Estimated by a model fitted to DFT

## anatase TiO2 (space group I4_1/amd, tetragonal), migration of the Br interstitial, triply positive
ML-predicted HSE06 results
migration barrier: 1.39 eV

## wurtzite BeO (space group P6_3mc, hexagonal), migration of the S interstitial, net charge 0
ML-estimated r2SCAN results
migration barrier: 1.51 eV

## zinc-blende BN (space group F-43m, cubic), migration of the Cr interstitial, singly positive
ML-estimated r2SCAN results
migration barrier: 1.82 eV

## C54 TiSi2 (space group Fddd, orthorhombic), vacancy-assisted diffusion of substitutional Al on Si sites
ML-r2SCAN results
migration barrier: 1.04 eV